Approximate values from a learned model for possibly hypothetical materials (not first-principles results).

Compound & Method & Remark & Result \\
\hline
amorphous Si13Ge6Se55S26 & ML-r2SCAN+D3 & a learned potential made the glass & estimated band gap (tail states excluded) 2.01 eV \\
amorphous Mg54Al21Ti17Si8 oxide & ML-DFT-r2SCAN & a learned potential made the glass & estimated E$_g$ including tail states 3.44 eV \\
amorphous Pd73Ti27 oxide & ML-DFT-HSE06 & a learned potential made the glass & estimated E$_g$ including tail states 3.30 eV \\
a-GeSe (atomic ratio Ge:Se = 42:58) & ML-r2SCAN+D3 & a learned potential made the glass & estimated band gap (tail states excluded) 1.63 eV \\
amorphous Si62Y30Sr8 oxide & ML-DFT-r2SCAN & a learned potential made the glass & estimated E$_g$ including tail states 4.66 eV \\
a-GeTeSe (atomic ratio Ge:Te:Se = 36:37:27) & ML-r2SCAN+D3 & a learned potential made the glass & estimated band gap (tail states excluded) 1.09 eV \\
a-Mg–Si–Ta–O–N (29.7 at.% Mg, 11.9 at.% Si, 4.1 at.% Ta, 35.3 at.% O and 19 at.% N) & ML-DFT-HSE06 & a learned potential made the glass & estimated E$_g$ including tail states 3.82 eV \\
a-Si–La–O–N (20.5 at.% Si, 16.8 at.% La, 55.8 at.% O and 6.9 at.% N) & ML-DFT-HSE06 & a learned potential made the glass & estimated E$_g$ including tail states 4.89 eV \\